Surrogate-model predictions

HfO2 (P21/c), +1 state of interstitial N atoms, monoclinic | ML-r2SCAN | kinetic barrier to long-range diffusion 2.33 eV
hexagonal BN, nearest-neighbor pair of lithium substituting for boron and substitutional beryllium on the boron sublattice | ML-HSE06 | fixed-charge binding energy for Be_B(-1) + Li_B(0) → Be_B–Li_B(-1) 0.85 eV
β-Ga2O3, one W atom in place of a host Ga atom with the In-on-Ga substitution as its nearest neighbour | estimated HSE06 | binding energy (positive if they attract) (In_Ga(0) + W_Ga(+1) → In_Ga–W_Ga(+1)) -0.02 eV
monoclinic ZrO2 (P21/c), complex of La occupying one Zr site and Zn at a site normally held by Zr at nearest-neighbour separation | surrogate HSE06 | energy lowering upon pairing, La_Zr(0) + Zn_Zr(0) → La_Zr–Zn_Zr(0) 1.44 eV
hexagonal GaN, Ni atom at an interstitial site beside Li replacing a Ga atom | ML-estimated HSE06 | defect-pair binding energy for Li_Ga(-1) + Ni_i(+1) → Li_Ga–Ni_i(0) 2.98 eV
diamond cubic Si (Fd-3m), one Co atom in an interstitial position with Co at an interstitial site as its nearest neighbour | ML-estimated HSE06 | defect-pair binding energy for Co_i(0) + Co_i(+1) → Co_i–Co_i(+1) 0.2 eV
HfSiO4 (I41/amd), Be atom occupying a Hf site paired with F in place of one O atom | surrogate HSE06 | binding energy (positive if they attract) (Be_Hf(0) + F_O(+1) → Be_Hf–F_O(+1)) 0.95 eV
2H-MoS2 (P63/mmc), nearest-neighbour pair of one Al atom in place of a host Mo atom and an extra H atom between lattice sites | ML-HSE06 | binding energy for E_F pinned at the valence band's top 0.84 eV
ZnSe (F-43m), Ta interstitial, q = +5, zinc-blende | surrogate r2SCAN | energy barrier for diffusion (excluding formation) 1.9 eV
beta-Si3N4 (P63/m), Al_Si-O_N pair | ML-HSE06 | binding energy (attraction positive) for Al_Si(-1) + O_N(+1) → Al_Si–O_N(0) 1.3 eV
α-Al2O3 (R-3c), Sn at a site normally held by Al directly beside an extra Co atom between lattice sites | estimated HSE06 | complex binding energy for total charge +3 -0.99 eV
w-AlN, substitutional Fe on the Al site directly beside Zr at a site normally held by Al | estimated HSE06 (remark: shallow levels aren't counted) | -1/-2 level relative to the VBM 5.51 eV
bixbyite In2O3, Hf_In-Li_In pair | estimated HSE06 | neutral binding energy 2.27 eV
bulk 2H-WS2, +1 state of the interstitial F atom | surrogate r2SCAN | energy barrier for diffusion (excluding formation) 1.26 eV
Hf0.5Zr0.5O2 in hafnia's polar orthorhombic form, with Hf and Zr in alternate (001) planes, copper substituting for hafnium next to a Mg_Zr substitution | ML-predicted HSE06 | binding energy (attraction positive) for Cu_Hf(0) + Mg_Zr(0) → Cu_Hf–Mg_Zr(0) 1.38 eV
rhombohedral LaAlO3, Cl_O-Sr_La complex | surrogate HSE06 (remark: shallow levels aren't counted) | +3/+2 level, VBM-referenced 0.02 eV
bixbyite Sc2O3, single Cu interstitial directly beside Zr substituting for Sc | surrogate HSE06 | binding energy (positive if they attract) (Zr_Sc(-1) + Cu_i(-1) → Zr_Sc–Cu_i(-2)) 0.39 eV
4H-SiC (P63mc), Ag_Si-O_i pair | ML-predicted HSE06 | complex binding energy with E_F at the valence band's top 1 eV
Cu2O (Pn-3m), +4 state of the Sn interstitial, cuprite | surrogate HSE06 | energy barrier for diffusion (excluding formation) 1.11 eV
α-quartz GeO2, Nb on Ge's site next to W on Ge's site | estimated HSE06 | binding energy (positive if they attract) (between neutral defects) 0.57 eV
ZnTe (F-43m), -1 state of C on interstitial sites, zinc-blende | ML-r2SCAN | migration barrier 0.62 eV
cubic Y2O3, Hf on Y's site next to interstitial Li | estimated HSE06 | defect-pair binding energy for Hf_Y(0) + Li_i(-1) → Hf_Y–Li_i(-1) 0.33 eV
bulk 2H-WSe2, B on W's site next to Te on Se's site | estimated HSE06 (remark: shallow levels aren't counted) | E(-1/-2) − E_VBM 0.74 eV
GaAs (F-43m), C migration by the vacancy mechanism, zinc-blende, on As's site, paired with a vacancy of As, charge +2 | ML-estimated r2SCAN | migration barrier 2.35 eV
Si2N2O (Cmc21), nearest-neighbour pair of a single Na interstitial and La on the Si sublattice | estimated HSE06 (remark: shallow levels aren't counted) | 0/-2 charge-state transition energy above the VBM 5.93 eV
zinc-blende InP (F-43m), B on In's site next to Mg on In's site | ML-estimated HSE06 | binding energy (positive if they attract) (between neutral defects) 0.02 eV
alpha-quartz SiO2 (P3221), complex of a C_i interstitial and a lithium atom at an interstitial site | estimated HSE06 | binding energy (Fermi level at the conduction band's bottom) 1.6 eV
diamond, F_C-Ni_i pair | surrogate HSE06 | fixed-charge binding energy for F_C(-1) + Ni_i(0) → F_C–Ni_i(-1) 4.15 eV
tetragonal SrTiO3 (I4/mcm), Hf on the Sr sublattice paired with Cl substituting for O at nearest-neighbour distance | ML-predicted HSE06 (remark: shallow levels aren't counted) | (+2/+1) level measured from the valence band maximum 3.25 eV
diamond-cubic Ge (Fd-3m), interstitial F with one Cu atom in an interstitial position as its nearest neighbour | ML-estimated HSE06 | binding energy in the neutral charge state 1.21 eV
fluorite CaF2, Ti_Ca substitution next to an extra, interstitial Be atom | ML-predicted HSE06 | energy lowering upon pairing, Ti_Ca(+1) + Be_i(+2) → Ti_Ca–Be_i(+3) -0.44 eV
InGaZnO4 (P2/m), complex of substitutional Ca on the In sublattice and a Li_Ga substitution, an ordered alloy | ML-estimated HSE06 (remark: shallow levels aren't counted) | -1/-2 charge-state transition energy above the VBM 1.19 eV